Estimates, from a fitted model

Columns: ML-estimated energy gap [eV]; ML-estimated Debye temperature [K]
NaLi0.2Rb0.8ZnS2, 3.40 270
CdSe0.15S0.85, 2.23 210
WSr3N4, 2.44 290
CsZr0.97W1.03O6 (space group Fd-3m), 3.64 340
Bi2Se1.5S1.5, 0.75 180
Ta3Sb4O14, 3.52 340
LiGa2CuSe4 (space group I-42d), 2.16 270
ZrP1.94As0.06O7, 6.04 530